Surrogate-model predictions for possibly hypothetical materials (not first-principles results):

Calculations on Pm-3m SrTiO3(100) on P63/mmc CaAgP(10-10) with ML-r2SCAN+rVV10 (remark: this method failed a lab check) yield a W_sep of 0.94 J m⁻².
With ML-r2SCAN+rVV10, we obtain for the orthorhombic SiS2(010)/orthorhombic Sb2S3(101) interface, coincidence cell 2 (remark: this method failed a lab check) a W_sep of 0.13 J m⁻².
Calculations on the monoclinic Sc2Si2O7(110)/trigonal SiO2(10-10) interface with ML-r2SCAN+rVV10 (remark: this method failed a lab check) yield a W_sep of 2.60 J m⁻².
With ML-r2SCAN+rVV10, we obtain for the hexagonal Zn(0001)/rhombohedral Al2O3(0001) interface (remark: this method failed a lab check) a W_sep of 0.86 J m⁻².
Calculations on the cubic Fe3Si(111)/LuRe2(110) (Fd-3m) interface, coincidence cell 3 with ML-r2SCAN+rVV10 (remark: this method failed a lab check) yield a W_sep of 5.01 J m⁻².
Calculations on I-42d SiO2(110) on P61 In2Se3(10-10) with ML-r2SCAN+rVV10 (remark: this method failed a lab check) yield a W_sep of 1.09 J m⁻².
With ML-r2SCAN+rVV10, we obtain for R-3m NaTmS2(0001) on P213 RhSi(110) (remark: this method failed a lab check) a W_sep of 0.47 J m⁻².
Calculations on the cubic Al(100)/cubic PdCu3(111) interface with ML-r2SCAN+rVV10 (remark: this method failed a lab check) yield a W_sep of 3.40 J m⁻².
With ML-r2SCAN+rVV10, we obtain for the cubic ZrN(100)/rhombohedral RbHoS2(0001) interface (remark: this method failed a lab check) a W_sep of 0.20 J m⁻².
With ML-r2SCAN+rVV10, we obtain for the rhombohedral As(0001)/cubic RuAl(100) interface (remark: this method failed a lab check) a W_sep of 4.00 J m⁻².
With ML-r2SCAN+rVV10, we obtain for Fm-3m Al(111) on P63/mmc GaS(0001) (remark: this method failed a lab check) a W_sep of 0.29 J m⁻².
With ML-r2SCAN+rVV10, we obtain for the hexagonal PtSb(10-11)/rhombohedral MgAl2Se4(0001) interface (remark: this method failed a lab check) a W_sep of 0.48 J m⁻².
With ML-r2SCAN+rVV10, we obtain for the cubic TiRe(100)/hexagonal AlN(10-10) interface (remark: this method failed a lab check) a W_sep of 3.14 J m⁻².
With ML-r2SCAN+rVV10, we obtain for the cubic PdGa(111)/cubic Ge(110) interface (remark: this method failed a lab check) a W_sep of 2.24 J m⁻².
Calculations on the hexagonal ScAl3C3(10-10)/tetragonal TiGa3(001) interface with ML-r2SCAN+rVV10 (remark: this method failed a lab check) yield a W_sep of 2.09 J m⁻².
With ML-r2SCAN+rVV10, we obtain for the orthorhombic YScO3(100)/cubic NdMg2(111) interface (remark: this method failed a lab check) a W_sep of 1.68 J m⁻².
Calculations on the cubic Lu2O3(110)/orthorhombic Sc2S3(001) interface with ML-r2SCAN+rVV10 (remark: this method failed a lab check) yield a W_sep of 1.52 J m⁻².
With ML-r2SCAN+rVV10, we obtain for I41md NbAs(101) on I-43d Y2C3(100) (remark: this method failed a lab check) a W_sep of 2.24 J m⁻².
With ML-r2SCAN+rVV10, we obtain for the tetragonal FeNi(101)/rhombohedral B6As(10-11) interface (remark: this method failed a lab check) a W_sep of 3.75 J m⁻².
With ML-r2SCAN+rVV10, we obtain for Fm-3m PaN(111) on Pmn21 Ag3PS4(010) (remark: this method failed a lab check) a W_sep of 2.90 J m⁻².
With ML-r2SCAN+rVV10, we obtain for P4/nmm SrHCl(001) on Fm-3m LiBr(100) (remark: this method failed a lab check) a W_sep of 0.30 J m⁻².
Calculations on R-3m Bi2Te3(0001) on P21 HfZrO4(001) [ferroelectric hafnia (100)] with ML-r2SCAN+rVV10 (remark: this method failed a lab check) yield a W_sep of 0.32 J m⁻².
Calculations on P63/mmc Mg(10-10) on P-62m TaN(10-11) with ML-r2SCAN+rVV10 (remark: this method failed a lab check) yield a W_sep of 2.09 J m⁻².
Calculations on the hexagonal MgMoN2(10-12)/monoclinic As2Se3(010) interface with ML-r2SCAN+rVV10 (remark: this method failed a lab check) yield a W_sep of 0.99 J m⁻².
With ML-r2SCAN+rVV10, we obtain for the tetragonal Sn(101)/orthorhombic AlInN2(010) [wurtzite (10-10)] interface (remark: this method failed a lab check) a W_sep of 1.73 J m⁻².
With ML-r2SCAN+rVV10, we obtain for the cubic Li2AgSb(110)/trigonal PtSe2(0001) interface (remark: this method failed a lab check) a W_sep of 0.57 J m⁻².
With ML-r2SCAN+rVV10, we obtain for the rhombohedral IrF3(01-12)/cubic Ge(100) interface (remark: this method failed a lab check) a W_sep of 1.91 J m⁻².
With ML-r2SCAN+rVV10, we obtain for the hexagonal PrBr3(10-10)/cubic PbS(100) interface (remark: this method failed a lab check) a W_sep of 0.16 J m⁻².
Calculations on I4/mmm ZrH2(101) on Fm-3m BaTe(100) with ML-r2SCAN+rVV10 (remark: this method failed a lab check) yield a W_sep of 0.66 J m⁻².
With ML-r2SCAN+rVV10, we obtain for the hexagonal Ni3N(0001)/cubic GeTe(100) interface (remark: this method failed a lab check) a W_sep of 2.43 J m⁻².
Calculations on the cubic V(110)/cubic KZnF3(110) interface with ML-r2SCAN+rVV10 (remark: this method failed a lab check) yield a W_sep of 1.79 J m⁻².
With ML-r2SCAN+rVV10, we obtain for the cubic SrF2(110)/cubic Si(110) interface, coincidence cell 4 (remark: this method failed a lab check) a W_sep of 0.79 J m⁻².